Formula & Symmetry & Theory & Predicted bandgap [eV] \\
\hline
Mn3Ti3SiGeO16 & P2_1/c, No. 14 & ML-DFT-HSE06 & 2.63 \\